Compound & Space group & Theory & Remark & Result \\
\hline
amorphous Fe69H31 at 1.766 g/cm³ & - & ML-r2SCAN+rVV10 & a learned potential made the glass & Young's modulus 126 GPa \\
amorphous silicon titanium aluminum phosphorus oxide (Ti/(Si+Ti+Al+P) = 0.27, Al/(Si+Ti+Al+P) = 0.14, P/(Si+Ti+Al+P) = 0.14) & - & ML-r2SCAN+rVV10 & a learned potential made the glass & mass density (ρ) 2.6 g/cm^3 \\
trigonal CsSc9Ir8Pt4Zn5Te2 & P3m1 & ML-r2SCAN & - & elastic shear modulus 38 GPa \\
amorphous Al41Hf38La14Ti7 oxide & - & ML-r2SCAN with HSE06's shift & a learned potential made the glass; this method failed a lab check & predicted Tauc band gap 4.5 eV \\